Machine-learning estimates, not calculations

When the tungsten disilicide (101)/gold(001) interface is calculated with ML-predicted r2SCAN+rVV10 (remark: this method has passed no lab check, and failed one on pairs that react), the reversible work per unit area to separate the interface into two free surfaces is 2.83 J m⁻².

When Ba4Sb2O(101) [I4/mmm] on a hafnium triselenide (001) [P21/m] substrate is calculated with ML-predicted r2SCAN+rVV10, the work per unit area to separate the interface into two free surfaces is 0.61 J m⁻².

We ran ML-predicted r2SCAN+rVV10 on tetrairon nitride (110) [Pm-3m] on a boron arsenide (110) [F-43m] substrate (remark: this method failed a lab check: work of separation) and found that its work per unit area to separate the interface into two free surfaces is 2.52 J m⁻².

When TiRe(110) [Pm-3m] on an indium arsenide (100) [F-43m] substrate is calculated with ML-predicted r2SCAN+rVV10 (remark: this method failed a lab check: work of separation), the work per unit area to separate the interface into two free surfaces is 3.17 J m⁻².